Estimates, from a fitted model

ML-estimated Debye temperature θ_D [K]:
Cmce Gd₅(SnSb)₂, 208
Ca₂La₂Ru₂S₉, 296
ZrPdSi, 440
Hf0.94Zr0.06, 238
Cd2AgGa, 194
P6₃/mmc RbTa₀.₂₅Te₀.₇₅Au, 135
Ba2Rh3B, 204
As4MgSi2Zn, 329
BaSi₂(BS₄)₂, 303
SiAl, 504
Ru₄Co₂S, 402
HfSbSe, 273
Yb0.6Gd0.4F3, 342
Pbcm AlGd, 282
CaRu₂, 287
Sc₀.₄₂Lu₀.₅₈MnGe, 324